{"compound": "PbYAgTe3", "space_group": "P21/m", "method": "ML-r2SCAN+rVV10", "remark": "without LO-TO splitting", "ω_max(Γ) [cm^-1]": 154}
{"compound": "ordered Ga0.25Al0.75N", "space_group": "Pm", "system": "Mg substituting for Ga", "method": "ML-DD-RSH-CAM", "remark": "further charges may be stable", "ε(-1/0) − E_v [eV]": 1.24}
{"compound": "La3ThZnGeOs2", "space_group": "Ibam", "method": "ML-DFT-r2SCAN", "enthalpy of formation [eV atom⁻¹]": -0.41}
{"compound": "Bi2Au2CaZn", "space_group": "P-3m1", "method": "ML-DFT-HSE06", "predicted electronic band gap [eV]": 0.00}
{"compound": "CaYPd4Ta4", "space_group": "P4/mmm", "system": "(001) surface", "method": "ML-DFT-r2SCAN", "E_ads of CO (r2SCAN) [eV]": -1.58}
{"compound": "InAsP (P content 43.75%)/InP heterostructure (substrate: In0.625Al0.375As(001))", "method": "ML-HSE06+SOC", "remark": "this method failed a lab check", "valence band offset of the first layer with respect to the second layer [eV]": 0.30}
{"compound": "a-SiO2/a-HfO2 (oxide layer: 50% Ag + 50% La, 10.9×10¹⁴ cations/cm²)", "method": "ML-DFT-r2SCAN", "remark": "a learned potential made the glass; this method failed a lab check; the HfO2 is largely crystalline", "shift in threshold voltage [V]": -0.872}
{"compound": "Pt5Ag3Ga7ZnCa2", "space_group": "R3m", "method": "ML-DFT-r2SCAN", "bulk modulus [GPa]": 104}